Estimates for ideal, clean interfaces

{"compound": "P63mc GaN(10-10) on R-3 MgPdF6(01-12)", "method": "ML-predicted r2SCAN+rVV10", "work of separation [J/m²]": 1.16}
{"compound": "R3m NiS(02-21) on Im-3m Nb(110)", "method": "ML-predicted r2SCAN+rVV10", "work of separation [J/m²]": 3.95}
{"compound": "ilmenite-type CaSnO3(01-12) deposited on hexagonal InN(11-20)", "method": "ML-predicted r2SCAN+rVV10", "work of separation [J/m²]": 2.31}
{"compound": "C15 YRh2(100) deposited on orthorhombic Ir2Si(001)", "method": "ML-predicted r2SCAN+rVV10", "work of separation [J/m²]": 3.62}
{"compound": "Pnma Mg2SiO4(100) on Pnma Ca2Si(100)", "method": "ML-predicted r2SCAN+rVV10", "work of separation [J/m²]": 1.38}
{"compound": "fcc Cu(111) deposited on hexagonal Ti2GaC(0001)", "method": "ML-predicted r2SCAN+rVV10", "work of separation [J/m²]": 4.25}
{"compound": "Au(111) coating on NiGe(111)", "method": "ML-predicted r2SCAN+rVV10", "remark": "this method has passed no lab check, and failed one on pairs that react", "work of separation [J/m²]": 2.18}
{"compound": "cubic YZn(100) deposited on orthorhombic YAlO3(001)", "method": "ML-predicted r2SCAN+rVV10", "remark": "this method failed a lab check: work of separation", "work of separation [J/m²]": 1.62}